BaGe3S4 (Pm) / ML-r²SCAN+rVV10 and r²SCAN / size of hydrostatic d: 5.3 pC/N
Ag2MgScF7 (Imm2) / ML-DFT-r2SCAN / hole density of states mass: 18 m_e
MnCaO2 (Pna21) / ML-DFT-r2SCAN / widest phonon gap: 17 cm-1
Tm2Mg3Y2 (Cmmm) / ML-DFT-r2SCAN / interband ε2 (1.5 eV): 24
AgVMoO5(TeO3) (P21/c) / ML-r²SCAN0, of the electrons alone, at long wavelengths / birefringence: 0.21
Na3Sc3IrO8 (P1) / ML-DFT-r2SCAN / electron density of states mass: 9 m_e
La6GaIr2 (P-62m) / ML-DFT-r2SCAN / highest plasma frequency: 2.4 eV
C24H21F2SbO3 (P1) / ML-r²SCAN+rVV10 / elastic constant (C44): 5 GPa
TaYRhIr (Pmmm) / ML-DFT-r2SCAN / reflectance (650 nm): 52 %
Ba6SnS5 (C2/m) / ML-r²SCAN+rVV10 / widest phonon gap: 5 cm-1
calcium magnesium tungstate (Fm-3m), Li on the Mg site, at the allowed chemical potentials that minimize its formation energy / ML-r²SCAN with HSE06 band edges (remark: further charges may be stable) / formation energy with Fermi level at valence band top (charge -1): 2.2 eV
MnAl4In4Ni4 (Cm) / ML-DFT-r2SCAN / elastic constant (C66): 57 GPa